Surrogate-model predictions for materials that may not exist (not first-principles results).

ML-DFT-r2SCAN run on In₃O₉Ti₄W₂ (Pm) finished: estimated Eg = 0.00 eV